Neural-network predictions for materials that may not exist (not first-principles results):

Task: estimate the ML-r2SCAN meta-GGA result for largely disordered Zn3Ta/a-HfO2, interfacial oxygen 7 nm⁻² (remark: a learned potential made the glass; this method failed a lab check).
Answer: effective work function 4.33 eV

Q: What does ML-r²SCAN+rVV10 give for Y4SiSe3 (I4/mmm, No. 139)?
A: The shear modulus is 52 GPa.

Q: What does ML-HSE06 on a learned potential's paths give for O vacancy hopping in SnTe2O6 (C2/c, No. 15) (ion charge: -2, path: the easiest)?
A: The migration barrier is 0.62 eV.

Q: What does ML-r²SCAN+rVV10 give for Pr2InTe (Cmcm) (remark: 4f levels left out)?
A: The predicted band gap is 0.00 eV.

Task: estimate the ML-HSE06 hybrid DFT result for MnHg10H12C10N2O4 (C2/c, No. 15).
Answer: predicted band gap 0.79 eV

Task: estimate the ML-HSE06 with spin–orbit coupling result for InAs/In0.125Al0.25Ga0.625As0.0625P0.0625Sb0.875 on In0.75Al0.25As(001) (remark: this method failed a lab check).
Answer: electron barrier from the first layer into the second 1.08 eV

Task: estimate the ML-r2SCAN meta-GGA result for amorphous SiO2/HfO2 with an oxide layer of 75% Nb and 25% Pb (remark: a learned potential made the glass; this method failed a lab check; the HfO2 is largely crystalline).
Answer: threshold shift -0.364 V

Q: What does ML-HSE06 hybrid DFT give for amorphous Si77La23 oxynitride with 11% N (remark: a learned potential made the glass)?
A: The predicted gap with tail states is 4.93 eV.

Task: estimate the ML-r²SCAN+rVV10 result for Cu(111) on NaF(001) (rock salt structure) (remark: this method failed a lab check).
Answer: work of separation 0.37 J/m²

Task: estimate the ML-r2SCAN meta-GGA result for Tb16Sc7Ti8MnP32 (P2/m, No. 10).
Answer: plasma frequency 1.97 eV

Q: What does ML-r2SCAN meta-GGA give for a neutral vacancy on the Zn sublattice in YAg2Zn10 (Fmmm, No. 69) (Zn-rich)?
A: The formation energy is 0.80 eV.

Task: estimate the ML-r²SCAN with HSE06 band edges result for Br replacing S in CaY2S4 (Pnma, No. 62) (remark: further charges may be stable).
Answer: transition level above valence band (+1/0) 2.50 eV

Task: estimate the ML-r²SCAN+U result for Zn2ScO2(PO4) (C2/c, No. 15) (remark: without LO-TO splitting).
Answer: highest zone-center phonon frequency 1046 cm-1

Task: estimate the ML-r2SCAN meta-GGA result for RbCu2(BO3)Br2 (R32, No. 155).
Answer: mean electron effective mass 4.3 m_e

Task: estimate the ML-r²SCAN+rVV10 result for the (0001) surface of KRhGa2 (P-3m1).
Answer: work function 2.15 eV

Task: estimate the ML-HSE06 hybrid DFT result for a Pd-on-Y antisite in Y2Pd2O5 (P42/m, No. 84) (remark: further charges may be stable).
Answer: transition level above valence band (0/-1) 0.70 eV

Q: What does ML-r2SCAN meta-GGA give for the (001) surface plane of H2PtO2 (Immm, No. 71)?
A: The surface energy is 0.33 J/m2.

Task: estimate the ML-r2SCAN meta-GGA result for crystalline RbN/a-HfO2 (remark: a learned potential made the glass).
Answer: unrelaxed work of separation 1.90 J/m²

Task: estimate the ML model of the study of a defect (r²SCAN+rVV10, against HSE06's band edges) result for Cl replacing S in tungsten disulfide (P63/mmc, No. 194) (remark: further charges may be stable).
Answer: defect's formation energy in mid-gap, under the growth that favours it 1.29 eV

Q: What does ML-r2SCAN meta-GGA give for yttrium hydride oxide (F-43m, No. 216)?
A: The mean electron effective mass is 0.79 m_e.

Q: What does ML-HSE06 with spin–orbit coupling give for MgS0.5Te0.5/In0.125Ga0.875As0.3125Sb0.6875 on GaAs(001) (remark: this method failed a lab check)?
A: The hole barrier from the first layer into the second is -1.58 eV.

Q: What does ML-r²SCAN+rVV10 give for GeF3Cl (Fdd2, No. 43)?
A: The hole mass is 15.0 m_e.

Q: What does ML-HSE06, on the structure from r²SCAN+rVV10 give for TlFeBr3 (Pnma, No. 62)?
A: The electronic permittivity in HSE06 is 4.55.

Q: What does ML-r²SCAN+U give for Ra2YCu2CoO7 (Pmmm, No. 47)?
A: The hole mass is 0.62 m_e.

Q: What does ML-r2SCAN meta-GGA give for Ni3W/a-SiO2 (remark: a learned potential made the glass; this method failed a lab check)?
A: The effective work function is 4.32 eV.

Task: estimate the ML-r2SCAN meta-GGA result for ZrPtCuIn (F-43m).
Answer: shear modulus 37.6 GPa

Q: What does ML-r2SCAN meta-GGA give for amorphous Cu61Zr39 (remark: a learned potential made the glass)?
A: The density is 7.68 g/cm³.

Q: What does ML-HSE06 hybrid DFT give for Ba12Ru3VRh28 (P1, No. 1)?
A: The predicted band gap is 0.00 eV.

Q: What does ML-HSE06 hybrid DFT give for RbBa7La7USe8 (Amm2, No. 38)?
A: The predicted band gap is 0.00 eV.

Task: estimate the ML-r2SCAN meta-GGA result for CaLa2Ga4Fe4Ni2Ir3 (Cm).
Answer: bulk modulus 109 GPa

Task: estimate the ML-r2SCAN meta-GGA result for Zn6Co2Si3NiO16 (C2/c).
Answer: electronic permittivity 4.17

Q: What does ML-HSE06 hybrid DFT give for Er2CrO6 (P2/c, No. 13) (remark: 4f levels left out)?
A: The predicted band gap is 2.58 eV.